Properties predicted by machine learning.

BaSrIn2Se5 (P21/c) by ML-HSE06 with spin-orbit coupling where it matters, averaged at 300 K, over all directions => mean hole mass in HSE06 1.09 mₑ
Mg3Si8HgB8O32 (P21/c) by ML-r2SCAN+rVV10 => hole mass 11.4 m_e
LiLaS2 (P-3m1) by ML-r2SCAN+rVV10 => hole mass 1.38 m_e
Li2CrO3 (C2/m) by ML-r2SCAN+U => hole mass 4.6 m_e
C13H11ClCrN3 (Cmc21) by ML-r2SCAN+rVV10 => hole mass 17.8 m_e
BaSiTeO6 (P312) by ML-r2SCAN+rVV10 => hole mass 5.3 m_e
ScF3 (P321) by ML-r2SCAN+U => hole mass 10.5 m_e
RbBaInP2 (C2/m) by ML-r2SCAN+rVV10 => hole mass 1.23 m_e
RbSnBrCl2 (I4/mcm) by ML-r2SCAN+rVV10 => hole mass 0.176 m_e
YCu2O2(PO4) (Pnma) by ML-DFT (r2SCAN) => hole mass 5.8 m_e
Y6Lu9S5Br35 (Pccn) by ML-r2SCAN+rVV10 => hole mass 6.3 m_e
LaNdAl2O6 (R32) by ML-DFT (r2SCAN) => hole mass 1.88 m_e
Na2AgOsBr8 (C2) by ML-r2SCAN+rVV10 => hole mass 2.11 m_e
Ag5AuF8 (I-4) by ML-DFT (r2SCAN) => hole mass 6.4 m_e
Ca8Te3Se3SO (C2) by ML-r2SCAN+rVV10 => hole mass 0.78 m_e
H20C7N14O11F (Amm2) by ML-r2SCAN+rVV10 => hole mass 11.5 m_e
BaLi6ZnSiSe7 (P-1) by ML-r2SCAN+rVV10 => hole mass 1.28 m_e
Y3SiTe6 (C2/m) by ML-DFT (r2SCAN) => hole mass 1.18 m_e
BaBeMnTe3 (Cmcm) by ML-DFT (r2SCAN) => hole mass 0.66 m_e
(NH4)3Sc2(PO4)3 (C2/c) by ML-DFT (r2SCAN) => hole mass 11.7 m_e
RaHfSi2Se3S3 (Fdd2) by ML-r2SCAN+rVV10 => hole mass 2.94 m_e
Sr2Y2Se5 (P-3m1) by ML-r2SCAN+rVV10 => hole mass 0.84 m_e
Y2Se5 (C2/c) by ML-r2SCAN+rVV10 => hole mass 0.65 m_e
Pb6H8Cl2As2Pd (P2/c) by ML-r2SCAN+rVV10 => hole mass 0.46 m_e